Machine-learning estimates, not calculations

According to estimated r2SCAN+rVV10, the rhombohedral Ti2O3(0001)/hexagonal Ti2AlN(0001) interface has an interfacial work of separation of 3.19 J/m². According to estimated r2SCAN+rVV10, the orthorhombic Ir3Si4(100)/tetragonal YSi2(001) interface has an interfacial work of separation of 2.57 J/m². According to estimated r2SCAN+rVV10, the tetragonal Mo2N(001)/hexagonal CdSe(10-10) interface (remark: this method failed a lab check: work of separation) has an interfacial work of separation of 1.6 J/m². According to estimated r2SCAN+rVV10, Pm-3m NdB6(111) on Fm-3m Ag(110) has an interfacial work of separation of 1.41 J/m². According to estimated r2SCAN+rVV10, the cubic HoRh(110)/hexagonal VB2(10-11) interface has an interfacial work of separation of 3.3 J/m². According to estimated r2SCAN+rVV10, the cubic ScB12(110)/cubic TmTl(110) interface has an interfacial work of separation of 3.15 J/m². At the estimated r2SCAN+rVV10 level, Cmmm Ta5B6(010) on Immm Li2PdO2(011) (remark: this method failed a lab check: work of separation) shows an interfacial work of separation of 1.21 J/m². According to estimated r2SCAN+rVV10, the hexagonal Os(0001)/monoclinic Ga4GeO8(20-1) interface (remark: this method failed a lab check: work of separation) has an interfacial work of separation of 0.9 J/m². According to estimated r2SCAN+rVV10, Os(0001) on top of Mo-terminated A15-structured Mo3Si(001) (remark: this method has passed no lab check, and failed one on pairs that react) has an interfacial work of separation of 4.39 J/m². At the estimated r2SCAN+rVV10 level, the orthorhombic YGe(010)/cubic Pd(110) interface shows an interfacial work of separation of 4.3 J/m². According to estimated r2SCAN+rVV10, the cubic Ag(100)/monoclinic As2S3(010) interface (remark: this method failed a lab check: work of separation) has an interfacial work of separation of 0.66 J/m². According to estimated r2SCAN+rVV10, the cubic Nb(110)/tetragonal Ti5Te4(110) interface has an interfacial work of separation of 2.11 J/m².